Estimates from a network trained on simulations for possibly hypothetical materials (not first-principles results):

ML-DFT-r2SCAN run on Ti (P63/mmc), dilute Cr impurity finished: heat of solution with respect to the pure elemental solute = 0.58 eV
ML-DFT-r2SCAN run on Ti3NbB4 (Pm) finished: shear modulus G = 199 GPa